Output of a DFT surrogate for materials that may not exist (not first-principles results):

When Al and As on each other's sites in AlAsO4 (P21/c) (charge: 0) is calculated with ML-DFT-r2SCAN, the antisite pair formation energy (nearby sites) is 1.8 eV.

We ran ML-DFT-r2SCAN on the (112) facet of tetragonal W-Mo-Cr compound WMo<sub>6</sub>Cr (P4/mmm) and found that its E<sub>surf</sub> is 3.1 J/m².